# Estimates from a network trained on simulations for real and hypothetical materials (not first-principles results)

ML-r²SCAN gives the (010) surface of Mg4Se3S (space group Pmn21) a surface formation energy of 0.51 J/m².

ML-r²SCAN gives Sb3Zr on amorphous Al2O3 (remark: a learned potential made the glass) an unrelaxed W_sep of 0.49 J/m².